# Surrogate-model predictions

strontium calcium molybdenum nitride (Sr4CaMoN4) (I41/a), (100) surface by ML-RPBE → adsorption energy of atomic nitrogen at the GGA-RPBE level -0.5 eV
intermetallic MnRh6Cu (111) (Fm-3m) by ML-RPBE → adsorption energy of atomic carbon at the GGA-RPBE level 1.4 eV
Ti6Si4Se9S6 (Fm-3m), (111) surface by ML-RPBE → adsorption energy of atomic carbon at the GGA-RPBE level 3.4 eV
Mg2TiNi20B6 (Fm-3m), (110) surface by ML-RPBE → E_ads of CH3 (RPBE) 0.3 eV
yttrium scandium zirconium oxide (Y2ScZrO) (P4/mmm), (100) surface by ML-r2SCAN → r2SCAN-calculated oxygen adsorption energy ΔE_O -3.8 eV
intermetallic Co3Ti (0001) (P63/mmc) by an ML model of the study of adsorption in HSE06+D4 (starting from r2SCAN's structures) → E_ads(H) from HSE06+D4 -1.0 eV
ZnCdTe2 (P-4m2), (112) surface by ML-r2SCAN → r2SCAN-calculated hydrogen adsorption energy ΔE_H 1.5 eV
hafnium titanium oxide (HfTiO) (Cmcm), (021) surface by ML-r2SCAN → adsorption energy of CH3 calculated with the r²SCAN functional -0.4 eV
Co2Po7Pd7Pt (110) (I4/mmm) by ML-r2SCAN → r2SCAN-calculated oxygen adsorption energy ΔE_O 1.5 eV
hafnium beryllium gallium carbide (Hf3Be4Ga5C9) (P4/mmm), (113) surface by ML-r2SCAN → adsorption energy of H2O calculated with the r²SCAN functional -1.0 eV
U8VMo2Tc (P6mm), (0001) surface by ML-RPBE → adsorption energy of atomic sulfur at the GGA-RPBE level -2.7 eV
Be2BPdSe3S (1-10) (P-1) by ML-RPBE → adsorption energy of atomic hydrogen at the GGA-RPBE level 0.0 eV
indium aluminum antimonide (In2AlSb3) (I-4m2), (116) surface by an ML model of the study of adsorption in HSE06+D4 (starting from r2SCAN+rVV10's structures) → E_ads(S) from HSE06+D4 -0.5 eV
barium iron selenide (BaFe2Se4) (I4/m), (301) surface by an ML model of the study of adsorption in HSE06 (starting from r2SCAN+rVV10's structures) → ΔE_ads(CO) at the HSE06 level -0.4 eV
GeSn2 (Fddd), (111) surface by ML-RPBE → adsorption energy of atomic nitrogen at the GGA-RPBE level 1.1 eV
calcium manganese antimonide (Ca2MnSb2) (Cmc21), (310) surface by ML-r2SCAN → adsorption energy of OH calculated with the r²SCAN functional -1.3 eV
intermetallic Ni3Mg (010) (Cmcm) by ML-RPBE → E_ads of OOH (RPBE) 2.5 eV
lanthanum indium telluride (LaInTe) (P4/nmm), (101) surface by ML-BEEF-vdW, on RPBE's structures → BEEF-vdW-computed energy of adsorption for CO -0.8 eV
intermetallic RhAl (100) (P4/nmm) by ML-r2SCAN → adsorption energy of NH3 calculated with the r²SCAN functional -1.0 eV
intermetallic Sc3CoMo3 (21-31) (P6/mmm) by ML-RPBE → adsorption energy of atomic carbon at the GGA-RPBE level 0.7 eV
bismuth indium selenide (BiInSe3) (R-3m), (01-12) surface by an ML model of the study of adsorption in HSE06+D4 (starting from r2SCAN's structures) → E_ads(O) from HSE06+D4 1.9 eV
Nb6C (P4/mmm), (311) surface by an ML model of the study of adsorption in HSE06 (starting from r2SCAN's structures) → adsorption energy E_ads of H at the HSE06 level -1.3 eV
intermetallic DyCu4Ag (111) (F-43m) by ML-RPBE → adsorption energy of atomic nitrogen at the GGA-RPBE level -0.1 eV
intermetallic Pd20In7 (01-12) (R-3) by ML-RPBE → adsorption energy of atomic nitrogen at the GGA-RPBE level 1.2 eV